Estimated by a model fitted to DFT

Crystal & System & Method & Result \\
\hline
germanium & one Cu atom in an interstitial position next to interstitial O & surrogate HSE06 & binding energy of the +1 complex 0.25 eV \\
polar orthorhombic HfO2 & nearest-neighbour pair of the C_Hf substitutional defect and one Li atom in place of a host Hf atom & surrogate HSE06 & pair binding energy (C_Hf(0) + Li_Hf(-1) → C_Hf–Li_Hf(-1)) 1.55 eV \\
zinc-blende BN & Zn at a B site paired with a H interstitial & ML-HSE06 & binding energy at E_F = mid-gap 1.89 eV \\
crystalline InGaZnO4, with Ga and Zn ordered in rows & one Zn atom in an interstitial position with the Cr interstitial as its nearest neighbour & estimated HSE06 & charge-conserving binding energy for Cr_i(+3) + Zn_i(+2) → Cr_i–Zn_i(+5) -1.42 eV \\